1. Ca0.5Pb0.5Zr0.5Ge0.5O3/LaAl0.5Sc0.5O3 grown on SrTiO3(001): an ML model of a dielectric-dependent hybrid+SOC (remark: this method failed a lab check) valence band offset E_v(Ca0.5Pb0.5Zr0.5Ge0.5O3) − E_v(LaAl0.5Sc0.5O3) 1.2 eV
2. NaTaO3/KNb0.25Sb0.75O3 grown on YScO3(001): an ML model of a dielectric-dependent hybrid+SOC (remark: this method failed a lab check) valence band offset E_v(NaTaO3) − E_v(KNb0.25Sb0.75O3) 0.2 eV
3. NaTa0.25Sb0.75O3/CaSnO3 grown on NdScO3(001): an ML model of a dielectric-dependent hybrid+SOC (remark: this method failed a lab check) valence band offset E_v(NaTa0.25Sb0.75O3) − E_v(CaSnO3) 0.2 eV
4. β-Al0.25In0.5Ga1.25O3/β-In0.25Ga1.75O3 on β-Ga2O3(−201): an ML model of a dielectric-dependent hybrid+SOC (remark: this method failed a lab check) valence band offset E_v(β-Al0.25In0.5Ga1.25O3) − E_v(β-In0.25Ga1.75O3) 0.2 eV
5. KTaO3/Ba0.5Pb0.5SnO3 on La0.5Y0.5Ga0.5Sc0.5O3(001): an ML model of a dielectric-dependent hybrid+SOC (remark: this method failed a lab check) valence band offset E_v(KTaO3) − E_v(Ba0.5Pb0.5SnO3) -0.4 eV
6. SrZr0.5Ti0.5O3/LaScO3 grown on BiGa0.75In0.25O3(001): an ML model of a dielectric-dependent hybrid+SOC (remark: this method failed a lab check) valence band offset E_v(SrZr0.5Ti0.5O3) − E_v(LaScO3) -0.2 eV
7. β-AlGaO3/β-Ga2O3 on β-Al1.5In0.5O3(−201): an ML model of a dielectric-dependent hybrid+SOC (remark: this method failed a lab check) valence band offset E_v(β-AlGaO3) − E_v(β-Ga2O3) -0.2 eV
8. Sr0.5Pb0.5ZrO3/YGaO3 on KTaO3(001): an ML model of a dielectric-dependent hybrid+SOC (remark: this method failed a lab check) valence band offset E_v(Sr0.5Pb0.5ZrO3) − E_v(YGaO3) 1.0 eV
9. CaSnO3/LaAl0.5Sc0.5O3 grown on K0.5Ag0.5Ta0.75Sb0.25O3(001): an ML model of a dielectric-dependent hybrid+SOC (remark: this method failed a lab check) valence band offset E_v(CaSnO3) − E_v(LaAl0.5Sc0.5O3) -0.8 eV
10. β-AlIn0.5Ga0.5O3/β-Al0.25In0.5Ga1.25O3 grown on β-Al0.25Ga1.75O3(−201): an ML model of a dielectric-dependent hybrid+SOC (remark: this method failed a lab check) valence band offset E_v(β-AlIn0.5Ga0.5O3) − E_v(β-Al0.25In0.5Ga1.25O3) -0.2 eV
11. La0.5Y0.5Al0.5In0.5O3/SrHfO3 grown on SrHf0.5Sn0.5O3(001): an ML model of a dielectric-dependent hybrid+SOC (remark: this method failed a lab check) valence band offset E_v(La0.5Y0.5Al0.5In0.5O3) − E_v(SrHfO3) 0.4 eV
12. β-Al1.25In0.25Ga0.5O3/β-Al0.25Ga1.75O3 on β-Al0.75Ga1.25O3(001): an ML model of a dielectric-dependent hybrid+SOC (remark: this method failed a lab check) valence band offset E_v(β-Al1.25In0.25Ga0.5O3) − E_v(β-Al0.25Ga1.75O3) -0.2 eV
13. LaAl0.25Ga0.75O3/NaTaO3 grown on Ba0.5Sr0.5TiO3(001): an ML model of a dielectric-dependent hybrid+SOC (remark: this method failed a lab check) valence band offset E_v(LaAl0.25Ga0.75O3) − E_v(NaTaO3) 0.2 eV
14. β-Al1.25In0.25Ga0.5O3/β-AlIn0.25Ga0.75O3 grown on β-Ga2O3(010): an ML model of a dielectric-dependent hybrid+SOC (remark: this method failed a lab check) valence band offset E_v(β-Al1.25In0.25Ga0.5O3) − E_v(β-AlIn0.25Ga0.75O3) -0.1 eV
15. PbHf0.5Ge0.5O3/BaHf0.75Ti0.25O3 grown on LaScO3(001): an ML model of a dielectric-dependent hybrid+SOC (remark: this method failed a lab check) valence band offset E_v(PbHf0.5Ge0.5O3) − E_v(BaHf0.75Ti0.25O3) 1.0 eV
16. BaTiO3/K0.5Na0.5NbO3 grown on Ba0.5Pb0.5Sn0.5Ti0.5O3(001): an ML model of a dielectric-dependent hybrid+SOC (remark: this method failed a lab check) valence band offset E_v(BaTiO3) − E_v(K0.5Na0.5NbO3) 0.1 eV
17. β-Al1.5In0.5O3/β-Al0.5In0.25Ga1.25O3 grown on β-AlIn0.25Ga0.75O3(−201): an ML model of a dielectric-dependent hybrid+SOC (remark: this method failed a lab check) valence band offset E_v(β-Al1.5In0.5O3) − E_v(β-Al0.5In0.25Ga1.25O3) -0.2 eV
18. LaAl0.25Sc0.75O3/CaTiO3 grown on PbHfO3(001): an ML model of a dielectric-dependent hybrid+SOC (remark: this method failed a lab check) valence band offset E_v(LaAl0.25Sc0.75O3) − E_v(CaTiO3) -0.3 eV
19. BiAl0.75Sc0.25O3/LaGaO3 grown on LaGaO3(001): an ML model of a dielectric-dependent hybrid+SOC (remark: this method failed a lab check) valence band offset E_v(BiAl0.75Sc0.25O3) − E_v(LaGaO3) 0.9 eV
20. LaAlO3/AgTaO3 grown on Ba0.5Pb0.5SnO3(001): an ML model of a dielectric-dependent hybrid+SOC (remark: this method failed a lab check) valence band offset E_v(LaAlO3) − E_v(AgTaO3) -0.4 eV
21. Ba0.5Sr0.5HfO3/K0.5Ag0.5Ta0.75Nb0.25O3 grown on SrTiO3(001): an ML model of a dielectric-dependent hybrid+SOC (remark: this method failed a lab check) valence band offset E_v(Ba0.5Sr0.5HfO3) − E_v(K0.5Ag0.5Ta0.75Nb0.25O3) -0.5 eV
22. LaAl0.25Y0.75O3/KTaO3 on YLuO3(001): an ML model of a dielectric-dependent hybrid+SOC (remark: this method failed a lab check) valence band offset E_v(LaAl0.25Y0.75O3) − E_v(KTaO3) -0.1 eV
23. Sr0.5Pb0.5Zr0.75Hf0.25O3/LaAl0.75In0.25O3 grown on LaAlSe3(001): an ML model of a dielectric-dependent hybrid+SOC (remark: this method failed a lab check) valence band offset E_v(Sr0.5Pb0.5Zr0.75Hf0.25O3) − E_v(LaAl0.75In0.25O3) 0.9 eV
24. SrZrO3/AgSbO3 grown on CsSbO3(001): an ML model of a dielectric-dependent hybrid+SOC (remark: this method failed a lab check) valence band offset E_v(SrZrO3) − E_v(AgSbO3) -1.0 eV
25. PbSnO3/LaAl0.5Lu0.5O3 grown on PbSnO3(001): an ML model of a dielectric-dependent hybrid+SOC (remark: this method failed a lab check) valence band offset E_v(PbSnO3) − E_v(LaAl0.5Lu0.5O3) 0.4 eV
26. PbTiO3/AgSbO3 on NdGaO3(001): an ML model of a dielectric-dependent hybrid+SOC (remark: this method failed a lab check) valence band offset E_v(PbTiO3) − E_v(AgSbO3) 0.6 eV
27. AgNbO3/KTaO3 grown on Ba0.5Pb0.5SnO3(001): an ML model of a dielectric-dependent hybrid+SOC (remark: this method failed a lab check) valence band offset E_v(AgNbO3) − E_v(KTaO3) 0.6 eV
28. β-Al1.25In0.25Ga0.5O3/β-Al1.25In0.5Ga0.25O3 on β-AlGaO3(010): an ML model of a dielectric-dependent hybrid+SOC (remark: this method failed a lab check) valence band offset E_v(β-Al1.25In0.25Ga0.5O3) − E_v(β-Al1.25In0.5Ga0.25O3) 0.0 eV
29. Y0.5Bi0.5InO3/LaAlO3 grown on AgTaO3(001): an ML model of a dielectric-dependent hybrid+SOC (remark: this method failed a lab check) valence band offset E_v(Y0.5Bi0.5InO3) − E_v(LaAlO3) 0.9 eV
30. Y0.5Bi0.5ScO3/CaHfO3 grown on PbHf0.75Sn0.25O3(001): an ML model of a dielectric-dependent hybrid+SOC (remark: this method failed a lab check) valence band offset E_v(Y0.5Bi0.5ScO3) − E_v(CaHfO3) 1.1 eV
31. KNbO3/CaHf0.25Ti0.75O3 on BiInO3(001): an ML model of a dielectric-dependent hybrid+SOC (remark: this method failed a lab check) valence band offset E_v(KNbO3) − E_v(CaHf0.25Ti0.75O3) 0.3 eV
32. SrGeO3/SrHfO3 on BaSnO3(001): an ML model of a dielectric-dependent hybrid+SOC (remark: this method failed a lab check) valence band offset E_v(SrGeO3) − E_v(SrHfO3) 0.7 eV